Rough figures, taken from calculations and perturbed at random

* baddeleyite-type HfO2, N–La complex (NO–LaHf): approximate HSE06 (remark: La_Hf–N_O(+1) has rearranged away from the named sites; the host may rearrange around La_Hf–N_O(+1); La_Hf–N_O(0) has rearranged away from the named sites; the host may rearrange around La_Hf–N_O(0)) transition level above valence band (+1/0) 2.5 eV